{"formula": "ordered MgTe0.25Se0.75(0001)", "sg": "R3m, no. 160", "xc": "ML-r2SCAN+rVV10", "ionisation energy [eV]": 5.80}
{"formula": "Mg3MnSe4(11-20)", "sg": "R3m, no. 160", "xc": "ML-r²SCAN", "ionisation energy [eV]": 6.08}
{"formula": "Ca2N3Ta(0 1 0)", "sg": "C2/c, no. 15", "xc": "ML-r²SCAN", "ionisation energy [eV]": 2.81}
{"formula": "YPO4", "sg": "I41/a", "case": "(213) surface", "xc": "ML-r2SCAN+rVV10", "ionisation energy [eV]": 7.28}
{"formula": "ordered Hg0.25Cd0.75Se(1 1 2)", "sg": "P-4m2, no. 115", "xc": "ML-r2SCAN+rVV10", "ionisation energy [eV]": 5.88}
{"formula": "FOSc(0 1 0)", "sg": "Pnma, no. 62", "xc": "ML-r²SCAN", "ionisation energy [eV]": 7.66}
{"formula": "ScAlN2", "sg": "R-3m", "case": "(10-17) surface", "xc": "ML-r²SCAN", "ionisation energy [eV]": 4.20}
{"formula": "GeMn2O4(1 0 2)", "sg": "I-42d, no. 122", "xc": "ML-r²SCAN", "ionisation energy [eV]": 5.25}